Within ML-r²SCAN, the Al₂O₃/largely disordered BaTi interface, interfacial oxygen 2 nm⁻² (remark: a learned potential made the glass; this method failed a lab check) is found to have an effective work function of 3.0 eV. the SiO₂/crystalline NbAlC₂ interface was studied in ML-r²SCAN (remark: a learned potential made the glass; this method failed a lab check), where its effective work function equals 3.8 eV. Within ML-r²SCAN, the ZrO₂/AgMo interface (remark: a learned potential made the glass; this method failed a lab check) is found to have an effective work function of 3.9 eV. Ta3Hf on amorphous ZrO2 with 4.5 O/nm² between them was studied in ML-r²SCAN (remark: a learned potential made the glass; this method failed a lab check), where its effective work function equals 3.8 eV. Within ML-r²SCAN, the ZrO₂/PtTl interface (remark: a learned potential made the glass; this method failed a lab check) is found to have an effective work function of 4.2 eV. the ZrO₂/crystalline Ru₃Al interface was studied in ML-r²SCAN (remark: a learned potential made the glass; this method failed a lab check), where its effective work function equals 4.3 eV. largely disordered LuNb on amorphous Al2O3 with 2 O/nm² between them was studied in ML-r²SCAN (remark: a learned potential made the glass; this method failed a lab check), where its effective work function equals 3.4 eV. Within ML-r²SCAN, the Al₂O₃/Ti₃Mn interface (remark: a learned potential made the glass; this method failed a lab check) is found to have an effective work function of 3.7 eV. the SiO₂/crystalline Mo₃ScN₄ interface was studied in ML-r²SCAN (remark: a learned potential made the glass; this method failed a lab check), where its effective work function equals 3.6 eV. Within ML-r²SCAN, Zr3Sr on amorphous Al2O3 (remark: a learned potential made the glass; this method failed a lab check) is found to have an effective work function of 3.3 eV. the HfSiO₄/IrRu interface, interfacial oxygen 2 nm⁻² was studied in ML-r²SCAN (remark: a learned potential made the glass; this method failed a lab check), where its effective work function equals 5.2 eV. Within ML-r²SCAN, the HfO₂/Mo₃W interface (remark: a learned potential made the glass; this method failed a lab check) is found to have an effective work function of 3.8 eV. the ZrO₂/ReZr interface was studied in ML-r²SCAN (remark: a learned potential made the glass; this method failed a lab check), where its effective work function equals 3.7 eV. Within ML-r²SCAN, the HfO₂/Nb₃Y interface (remark: a learned potential made the glass; this method failed a lab check) is found to have an effective work function of 3.4 eV. Within ML-r²SCAN, the Al₂O₃/AlRe interface, interfacial oxygen 7 nm⁻² (remark: a learned potential made the glass; this method failed a lab check) is found to have an effective work function of 4.3 eV. the HfO₂/Ru₃Pb interface was studied in ML-r²SCAN (remark: a learned potential made the glass; this method failed a lab check), where its effective work function equals 4.3 eV. Within ML-r²SCAN, the ZrO₂/crystalline Al₃PdN₄ interface, interfacial oxygen 7 nm⁻² (remark: a learned potential made the glass; this method failed a lab check) is found to have an effective work function of 4.7 eV. the HfO₂/largely disordered NiTc interface, interfacial oxygen 7 nm⁻² was studied in ML-r²SCAN (remark: a learned potential made the glass; this method failed a lab check), where its effective work function equals 5.2 eV. Within ML-r²SCAN, the Al₂O₃/crystalline TaWN₂ interface (remark: a learned potential made the glass; this method failed a lab check) is found to have an effective work function of 4.8 eV. Within ML-r²SCAN, the HfO₂/crystalline V₃HfC₄ interface, interfacial oxygen 7 nm⁻² (remark: a learned potential made the glass; this method failed a lab check) is found to have an effective work function of 4.2 eV. Within ML-r²SCAN, Ni3Mg on amorphous HfO2 (remark: a learned potential made the glass; this method failed a lab check) is found to have an effective work function of 3.7 eV. the HfO₂/largely disordered SiTi interface, interfacial oxygen 7 nm⁻² was studied in ML-r²SCAN (remark: a learned potential made the glass; this method failed a lab check), where its effective work function equals 3.9 eV. the HfO₂/SbTi interface was studied in ML-r²SCAN (remark: a learned potential made the glass; this method failed a lab check), where its effective work function equals 3.8 eV. Within ML-r²SCAN, the ZrO₂/largely disordered VZr interface, interfacial oxygen 7 nm⁻² (remark: a learned potential made the glass; this method failed a lab check) is found to have an effective work function of 3.5 eV.